We used a machine-learned model to estimate what the named method would give for every value below; these are not calculations or measurements. Some random noise has been added.

Property: total binding energy (energy released on assembling the neutral cluster from isolated neutral defects); system: the ZnBeV complex in α-germanium; ML-predicted HSE06 value: about 1.7 eV.
In the ML-predicted HSE06 description of Se on O's site next to interstitial O in rutile GeO2 (P42/mnm), the binding energy (positive if they attract) (between neutral defects) is 1.7 eV.
For O_i–Zn_i in zinc-blende CdTe (F-43m, #216), we find the ML-predicted HSE06 binding energy of the complex (positive means attraction) for neutral pair from neutral constituents to be 2.2 eV.
What does ML-predicted HSE06 give for the association energy (energy released on pairing, with all species neutral) of the 1NN complex of C at a site normally held by S with Nb substituting for W in single-layer WS2? 1.2 eV.
At the ML-predicted HSE06 level, the binding energy (positive if they attract) (between neutral defects) for Sb replacing O neighboring In replacing Ga in beta-Ga2O3 is -0.76 eV.
Applied to a vacant site bordered by one Sn and one Se in substitutional positions in Si (elemental silicon) (remark: all defects neutral), ML-predicted HSE06 gives the total vacancy-dopant binding energy as 3.81 eV.
ML-predicted HSE06 | substitutional calcium on the silicon site adjacent to substitutional bromine on the germanium site in zincblende SiGe (modeled as an ordered alloy) | pairing energy (positive = bound) for neutral pair from neutral constituents | 3.9 eV
With exchange and correlation described by ML-predicted r2SCAN, the dopant segregation energy (positive if the dopant prefers the semiconductor interior to every interface site) for a single B interstitial where Sr5Ge3 meets Si(110) (remark: an idealized interface) is -2.8 eV.
Estimated interfacial dopant segregation energy for an interface between TiAl (L10) and Si(110) containing Al occupying one Si site (remark: an idealized interface) (ML-predicted r2SCAN): -1.28 eV.
As for C on Ti's site next to Si on O's site in anatase TiO2 (I41/amd), the binding energy (positive if they attract) (between neutral defects) with ML-predicted HSE06 comes out at 1.8 eV.
For the 1NN complex of Sr at a site normally held by W with one Sb atom in place of a host Se atom in single-layer WSe2 (remark: all defects neutral), ML-predicted HSE06 gives the binding energy as 0.9 eV.
For Ta at an interstitial site at the buried interface of NiSi2-covered SiGe(100) (remark: an idealized interface), we find the ML-predicted r2SCAN interface segregation energy (referenced to the dopant inside the semiconductor, negative if the best interface site attracts it) to be about -3.1 eV.
With exchange and correlation described by ML-predicted HSE06, the binding energy (positive if they attract) (between neutral defects) for the Bi_{Ge}-Ga_{Si} complex in zinc-blende Si₀.₅Ge₀.₅ (F-43m, #216, ordered alloy) is 1.8 eV.
Method: ML-predicted r2SCAN+rVV10; property: work of separation (relaxed separated slabs minus the joined interface, per unit area, with the impurity on its preferred side); structure: In(101)/B-terminated aluminium diboride-type VB2(0001) with Cl at 5.8 atoms per nm² between film and substrate (remark: this method has passed no lab check, and failed one on pairs that react); value: 1.6 J m⁻².
